# Output of a DFT surrogate for real and hypothetical materials

Calculations on amorphous S₀.₄₁Si₀.₃₉Sb₀.₂ with ML-r2SCAN meta-GGA (remark: a learned potential made the glass) yield a static dielectric constant of 10.1.
Calculations on amorphous In54Ni25Ta16Al5 oxide with ML-r2SCAN meta-GGA (remark: a learned potential made the glass) yield a static dielectric constant of 16.6.